Estimates for ideal, clean interfaces

Pnma Ni2Si(100) on P6/mmm ScB2(11-20) / surrogate r2SCAN+rVV10 / work of separation: 3.95 J/m^2
1T-PdTe₂(0001) on a fcc Au(111) substrate / surrogate r2SCAN+rVV10 / work of separation: 1.28 J/m^2
tetragonal CoPt(100) on a hexagonal Mo₂GaC(0001) substrate / surrogate r2SCAN+rVV10 / work of separation: 5.27 J/m^2
Nb(110)/scheelite-structured HfGeO₄(001) / surrogate r2SCAN+rVV10 (remark: this method failed a lab check: a work of adhesion's change between two substrates) / work of separation: 2.98 J/m^2